Properties predicted by machine learning

Task: estimate the ML-r²SCAN+rVV10 result for a film of copper(001) on scandium phosphate (100) (zircon type) (remark: this method failed a lab check).
Answer: separation work 0.7 J/m²

Task: estimate the ML-r²SCAN, quasi-harmonic to first order result for Pt4MnGa12 (space group P4/nmm).
Answer: mean linear thermal expansion coefficient at 300 K from r2SCAN 14 ppm/°C

Task: estimate the ML-r2SCAN result for Y5PTe5 (space group C2/m, No. 12).
Answer: compression modulus 55 GPa

Q: What does ML-HSE06 give for phosphorus on the magnesium site (P_Mg) in chalcopyrite magnesium germanium phosphide (remark: further charges may be stable)?
A: The (+1/0) level relative to the valence band maximum is 1.2 eV.

Q: What does ML-r2SCAN give for a neutral missing sulfur atom (V_S) in Bi2Pb4S7 (space group R-3m, No. 166) (S-rich)?
A: The formation energy is 1.8 eV.

Task: estimate the ML-r2SCAN result for a (0001)-oriented surface of Si4C4HF (space group P3m1, No. 156).
Answer: ionization potential 6.0 eV

Q: What does ML-r2SCAN give for LiSiBO4 (space group C2/m, No. 12)?
A: The r2SCAN electronic dielectric constant is 2.6.

Task: estimate the ML-r²SCAN with hybrid band edges result for the interface between Ge0.9Hf0.1O2 and In2AsP (remark: a learned potential made the glass; this method failed a lab check).
Answer: conduction band discontinuity ΔEc (positive if higher in the insulator) 2.0 eV

Task: estimate the ML-HSE06 + SOC result for In0.375Al0.625N/zinc oxide, strained to GaN (0001) (remark: this method failed a lab check).
Answer: conduction band discontinuity ΔEc (positive if higher in the second layer) 0.0 eV

Q: What does ML-r2SCAN give for Cd3Ca2Rb6Cs3H19 (space group P21/c, No. 14)?
A: The electron band mass is 0.8 mₑ.

Q: What does ML-r²SCAN+rVV10 give for W3Te2Se4 (space group P-6m2, No. 187)?
A: The G is 33 GPa.

Task: estimate the ML-r2SCAN result for Sb3Sn on a hafnium silicate substrate (remark: a learned potential made the glass).
Answer: W_sep (unrelaxed) 0.2 J/m²

Task: estimate the ML-r2SCAN result for PbYb3O (space group Pm-3m, No. 221).
Answer: bulk resistivity at room temperature 32 μΩ cm

Task: estimate the ML-r2SCAN result for crystalline AlMoN2 on a hafnium oxide substrate, interfacial oxygen 7 nm⁻² (remark: a learned potential made the glass; this method failed a lab check).
Answer: EWF 4.8 eV

Task: estimate the ML-DD-r²SCANH with spin-orbit coupling result for Ga5Sb3S3 (space group Pmm2, No. 25).
Answer: estimated energy gap 1.0 eV

Q: What does ML-r²SCAN with HSE06 band edges give for hydrogen incorporated on the oxygen sublattice (H_O) in LuNbO4 (lutetium niobate) (space group C2/c, No. 15) (remark: further charges may be stable)?
A: The (+1/0) level relative to the valence band maximum is 4.0 eV.